Estimates, from a fitted model

Columns: ML-estimated α_L [ppm/°C]; ML-estimated volume per atom [Å³/atom]
SiSbPd2 = 13.6 16.94
FHfGaC = 10.9 12.98
Sr3Zr2MoO9 = 7.8 13.42
V0.6Mo0.4 = 7.8 14.40
Be3Ge = 11.2 11.04
AgHF2 = 22.7 12.54
Na2MgV2O7 = 15.3 13.82
Ta2.76Nb0.24I7 = 22.5 33.6